Estimates, from a fitted model

For each compound: ML-estimated bulk modulus [gigapascals]; ML-estimated melting point [K]; ML-estimated thermal conductivity k [W/(m K)]; ML-estimated Debye temperature [K]
BiPbS2F: 52 1014 0.95 186
HgSe0.56S0.44 (space group F-43m, no. 216): 58 1055 0.99 152
MnB1.9503As0.0197: 169 2066 42.3 827
ZnCu0.94Ag0.06: 116 1070 154 297
Y4CsF13: 77 1366 2.38 371
Sr3Sb2: 34.6 1695 1.31 198
Ru4ScP12: 177 1672 7.8 592
Sc4SrO7: 166 2432 4.15 619
S0.7Se0.3: 10.4 392 1.85 162
BeSrC2: 80 1781 8.5 485
CeO3Pr: 124 2460 2.40 362
CoBe22: 132 1652 65 1116
In13O: 40.3 411 23.0 123
Gd0.75Pr0.25: 34.7 1362 6.7 166
Ge6O: 63 828 4.59 304
CrMoC: 299 2131 18.0 583
KCdZn2F7: 68 1130 2.16 336
BaHO2: 43.3 1083 2.59 241
TiO1.92S0.08: 187 1837 4.19 656
Zr0.6Hf0.4SiO4: 233 2203 9.9 658
Ta2Ga: 193 2144 15.0 319
CrHF2: 29.2 636 3.56 339
Cr3Eu2O12: 59 1118 3.01 320
Al3Ce5: 42.4 1148 2.94 195
Al2CoF4: 76 1051 3.56 456
Cs5HfSI7: 11.9 951 0.347 104
Sb2Se0.72S2.28: 28.4 808 0.99 204
SmVSe4: 51 1339 1.29 205
Fe2Be3Si6O18: 142 1652 6.9 686
Cs2PtSb1.6P0.4: 19.8 1028 0.60 125
ZnFeCsP2O8: 62 1332 2.70 390
NdZnO3: 155 1780 3.36 416